Estimates from a network trained on simulations for materials that may not exist (not first-principles results).

1. amorphous As19Ge23Sb31S27: ML-r2SCAN+D3 (remark: a learned potential made the glass) per-atom formation energy -0.03 eV atom⁻¹